Output of a DFT surrogate for possibly hypothetical materials (not first-principles results).

SrKScF6 (P42nm) by ML-r²SCAN → electron Frohlich coupling 9.5
AlO(NO3) (P2/c, #13) by ML-r²SCAN+rVV10 and r²SCAN → electron Frohlich coupling 6.6
SrTlON (Pca21, #29) by ML-r²SCAN → electron Frohlich coupling 0.86
ScAg(SO4)2 (P21/m) by ML-r²SCAN → electron Frohlich coupling 7.0
nickel metavanadate (NiV2O6) (Pbcn, #60) by ML-r²SCAN → electron Frohlich coupling 2.90
Ta3Sb(PO4)6 (R3, #146) by ML-r²SCAN → electron Frohlich coupling 7.2
Li3La6H3C2N9 (P4/mbm, #127) by ML-r²SCAN → electron Frohlich coupling 2.63
LiGe2P3 (Pm-3n, #223) by ML-r²SCAN → electron Frohlich coupling 0.151
LiCd2AlSe4 (I-42m, #121) by ML-r²SCAN+rVV10 and r²SCAN → electron Frohlich coupling 0.60
Mg2FePN4 (Pmn21, #31) by ML-r²SCAN → electron Frohlich coupling 2.51
LiZn2GaSe4 (I-4, #82) by ML-r²SCAN → electron Frohlich coupling 0.47
C16H23NO8 (P1, #1) by ML-r²SCAN → electron Frohlich coupling 7.3
MgAg2GeSeS3 (P1, #1) by ML-r²SCAN → electron Frohlich coupling 0.50
Sc2MoO6 (P321, #150) by ML-r²SCAN → electron Frohlich coupling 3.48
BaB4S7 (Pmn21) by ML-r²SCAN → electron Frohlich coupling 1.18
USO4 (Cc) by ML-r²SCAN → electron Frohlich coupling 7.2
Ba4Sb2Te (I-42d, #122) by ML-r²SCAN+rVV10 and r²SCAN → electron Frohlich coupling 1.45
NaMgO2 (C2/m, #12) by ML-r²SCAN → electron Frohlich coupling 3.61
Li2SnTeO6 (P21/c, #14) by ML-r²SCAN → electron Frohlich coupling 1.89
Ga2CS (I-42d, #122) by ML-r²SCAN → electron Frohlich coupling 0.44
Na2TiSi6O15 (P-1, #2) by ML-r²SCAN → electron Frohlich coupling 14.5
Ca4PdO6 (R-3c, #167) by ML-r²SCAN → electron Frohlich coupling 4.0
CsFeRh2CN2O4 (P21/c) by ML-r²SCAN → electron Frohlich coupling 4.1
Ag2Hf2O5S2 (I4/mmm, #139) by ML-r²SCAN → electron Frohlich coupling 1.44
Mg4HgS5 (I-4m2, #119) by ML-r²SCAN → electron Frohlich coupling 1.07
Dy2Pd2O7 (Fd-3m, #227) by ML-r²SCAN → electron Frohlich coupling 1.22
LiScAs2O7 (P21) by ML-r²SCAN → electron Frohlich coupling 2.34
MgSe2O7 (P21, #4) by ML-r²SCAN → electron Frohlich coupling 2.61
Sr2TiO4 (Pbam) by ML-r²SCAN → electron Frohlich coupling 4.4
SrMg(CO3)2 (C2/c, #15) by ML-r²SCAN → electron Frohlich coupling 5.2
Cd6Si3Hg2GeO16 (P2/c, #13) by ML-r²SCAN+rVV10 and r²SCAN → electron Frohlich coupling 1.84
CaSrS2 (R-3m) by ML-r²SCAN+rVV10 and r²SCAN → electron Frohlich coupling 1.66